Estimates, from a fitted model

For each compound: ML-estimated bulk modulus [gigapascals]; ML-estimated volume per atom [Å³]; ML-estimated formation enthalpy [eV/atom]; ML-estimated melting temperature [K]
MnHfO4, 206 10.5 -2.85 2100
Ti0.98V0.02H1.5, 132 8.2 -0.45 1400
lanthanum dysprosium oxide, 145 15.3 -3.83 2600
manganese diantimonide, 49.2 23 -0.13 990
ZnBrF, 32.4 19.9 -1.85 820
Zn3Ga2Ge6O18, 129 12.3 -1.97 1600
MgBW, 174 13.0 -0.20 2000
pyrochlore Lu2Ru2O7, 205 11.6 -2.46 2000
hexagonal manganese disilicide (P6/mmm), 151 12.2 -0.23 1400
GdTmO3, 151 14.0 -3.87 2500
K2Fe2P7O11, 42.0 14.7 -2.07 1100
Te0.77Se0.23 (P1), 19.6 32 -0.04 650
Mg0.97Mn0.03O2H2, 41.1 8.2 -1.90 1000
Mg0.95Ni0.05, 39.8 22 -0.01 790
aluminium selenate, 47.8 12.8 -1.52 950
Se0.28S0.72, 10.3 26 0.01 390